Calculated results with some random noise added

Calculations on the P–vacancy pair (E center) in diamond cubic Si (Fd-3m, No. 227) with approximate HSE06 yield an E_bind for neutral pair from neutral constituents (positive if bound) of 1.8 eV. Calculations on As on N's site next to O on N's site in wurtzite GaN (P63mc) with approximate HSE06 yield an E_bind for E_F at the VBM (positive if bound) of -0.23 eV. With approximate HSE06, we obtain for substitutional B next to substitutional O in diamond (C) an E_bind for B_C[−1] + O_C[0] -> (B_C-O_C)[−1] (positive if bound) of 1.46 eV. Calculations on a N-for-O substitution next to a Ti-for-Mg substitution in MgO (Fm-3m, No. 225) with approximate HSE06 yield an E_bind for E_F at the CBM (positive if bound) of -0.22 eV. Calculations on a Mg-for-Ti substitution next to a Nb-for-Ti substitution in anatase (TiO2) with approximate HSE06 yield an E_bind for Mg_Ti[−2] + Nb_Ti[+1] -> (Mg_Ti-Nb_Ti)[−1] (positive if bound) of -0.46 eV. Calculations on a Ga-on-Zn antisite defect next to a Sn-for-In substitution in InGaZnO4 (P2/m, No. 10) (modeled as an ordered alloy) with approximate HSE06 yield an E_bind for E_F at the CBM (positive if bound) of -0.66 eV. Calculations on Ca on Al's site next to Y on Al's site in wurtzite AlN (P63mc) with approximate HSE06 yield an E_bind for Ca_Al[−1] + Y_Al[0] -> (Ca_Al-Y_Al)[−1] (positive if bound) of 0 eV. Calculations on a N-for-O substitution next to a N-for-O substitution in monoclinic HfO2 (P2_1/c, No. 14) with approximate HSE06 yield an E_bind for N_O[−1] + N_O[+2] -> (N_O-N_O)[+1] (positive if bound) of 2.63 eV. With approximate HSE06, we obtain for a C-for-Si substitution next to a C-for-Si substitution in zinc blende Si0.5Ge0.5 (F-43m, No. 216) (modeled as an ordered alloy) (remark: C_Si–C_Si can rearrange into a lower defect; C_Si(0) can rearrange into a lower defect) an E_bind for E_F at midgap (positive if bound) of 0.32 eV. Calculations on a C-for-O substitution next to an O-site vacancy in c-In2O3 with approximate HSE06 (remark: C_O–v_O(+8) may not be converged; the host may rearrange around C_O–v_O(+8); C_O(+6) may not be converged) yield an E_bind for C_O[+6] + V_O[+2] -> (C_O-V_O)[+8] (positive if bound) of -2.81 eV. With approximate HSE06, we obtain for an Al-for-Zn substitution next to a Mg-for-Zn substitution in wurtzite ZnO (P6_3mc, No. 186) an E_bind for E_F at midgap (positive if bound) of -0.42 eV. Calculations on Ga on Hf's site next to Ga on Hf's site in HfZrO4 (Pc) (an ordered alloy) with approximate HSE06 yield an E_bind for Ga_Hf[−1] + Ga_Hf[−1] -> (Ga_Hf-Ga_Hf)[−2] (positive if bound) of -0.38 eV. Calculations on a F-for-S substitution next to a Se-for-S substitution in 2H-MoS2 (P6_3/mmc, No. 194) with approximate HSE06 yield an E_bind for F_S[+1] + Se_S[0] -> (F_S-Se_S)[+1] (positive if bound) of -0.36 eV. Calculations on Ge on Zr's site next to Nb on Zr's site in monoclinic ZrO2 (P21/c) with approximate HSE06 yield an E_bind for neutral pair from neutral constituents (positive if bound) of 0.31 eV. Calculations on an As-for-Si substitution next to a C-site vacancy in 4H-SiC (P6_3mc, No. 186) with approximate HSE06 yield an E_bind for As_Si[+1] + V_C[+1] -> (As_Si-V_C)[+2] (positive if bound) of 1.13 eV. With approximate HSE06, we obtain for an As-for-Ge substitution next to a N-for-O substitution in argutite (GeO2) an E_bind for As_Ge[+1] + N_O[0] -> (As_Ge-N_O)[+1] (positive if bound) of 0.74 eV. With approximate HSE06, we obtain for C on O's site next to Ti on Ga's site in beta-Ga2O3 (C2/m) an E_bind for C_O[0] + Ti_Ga[+1] -> (C_O-Ti_Ga)[+1] (positive if bound) of -0.4 eV. Calculations on Ta on W's site next to a vacancy of W in 2H-WSe2 (P63/mmc) with approximate HSE06 yield an E_bind for Ta_W[−1] + V_W[0] + h⁺ -> (Ta_W-V_W)[0] (positive if bound) of 0.67 eV. Calculations on a C-for-Al substitution next to a Ge-for-Al substitution in alpha-Al2O3 (R-3c, No. 167) with approximate HSE06 (remark: C_Al–Ge_Al(-3) has rearranged away from the named sites; the host may rearrange around C_Al–Ge_Al(-3); the host may rearrange around C_Al(-2)) yield an E_bind for C_Al[−2] + Ge_Al[−1] -> (C_Al-Ge_Al)[−3] (positive if bound) of 1.59 eV. Calculations on an Y-for-Ca substitution next to a Ca-site vacancy in fluorite CaF2 with approximate HSE06 yield an E_bind for Y_Ca[+1] + V_Ca[−1] -> (Y_Ca-V_Ca)[0] (positive if bound) of 0.88 eV. With approximate HSE06, we obtain for an Al-for-B substitution next to a N-on-B antisite defect in hexagonal BN (remark: some electrons of Al_B–N_B(-2) may be the host's own; the host may rearrange around Al_B–N_B(-2); some electrons of Al_B(-2) may be the host's own) an E_bind for Al_B[−2] + N_B[0] -> (Al_B-N_B)[−2] (positive if bound) of 0.65 eV. With approximate HSE06, we obtain for Sn on In's site next to a vacancy of In in CuAu-I ordered InGaAs2 (P-4m2) (an ordered alloy) (remark: Sn_In–v_In can rearrange into a lower defect; v_In can rearrange into a lower defect) an E_bind for E_F at the CBM (positive if bound) of 0.38 eV. Calculations on a Si-on-Hf antisite defect next to an O-site vacancy in HfSiO4 (I4_1/amd, No. 141) with approximate HSE06 yield an E_bind for Si_Hf[0] + V_O[+2] -> (Si_Hf-V_O)[+2] (positive if bound) of 1.3 eV. Calculations on C on N's site next to O on N's site in β-Si3N4 (P63/m) with approximate HSE06 yield an E_bind for C_N[0] + O_N[+1] -> (C_N-O_N)[+1] (positive if bound) of -0.39 eV.